Estimates for ideal, clean interfaces

film of Zn(10-10) on CaMgC<sub>2</sub>O<sub>6</sub>(10-14); surrogate r²SCAN+rVV10 (remark: this method failed a lab check: work of separation); work of separation W<sub>sep</sub>: 0.43 J/m2
film of Cu(111) on KLaS<sub>2</sub>(10-14); surrogate r²SCAN+rVV10 (remark: this method failed a lab check: work of separation); work of separation W<sub>sep</sub>: 0.84 J/m2
film of HoRh(110) on cubic LaAlO<sub>3</sub>(110); surrogate r²SCAN+rVV10 (remark: this method failed a lab check: work of separation); work of separation W<sub>sep</sub>: 1.81 J/m2
Pd(001) on La2SiO5(−101) (X1 oxyorthosilicate structure); surrogate r²SCAN+rVV10 (remark: this method failed a lab check: a work of adhesion's change between two substrates); work of separation W<sub>sep</sub>: 1.17 J/m2
film of Ru<sub>2</sub>Si(001) on Ac(111); surrogate r²SCAN+rVV10; work of separation W<sub>sep</sub>: 3.28 J/m2
C2/m Sr2Ru3O10(100) on P63/mmc TaS2(0001); surrogate r²SCAN+rVV10; work of separation W<sub>sep</sub>: 0.51 J/m2
RuAl(110)/α-cristobalite-type SiO<sub>2</sub>(111); surrogate r²SCAN+rVV10 (remark: this method failed a lab check: a work of adhesion's change between two substrates); work of separation W<sub>sep</sub>: 0.98 J/m2
film of ScAl<sub>3</sub>(100) on Nb<sub>3</sub>B<sub>2</sub>(100); surrogate r²SCAN+rVV10; work of separation W<sub>sep</sub>: 3.76 J/m2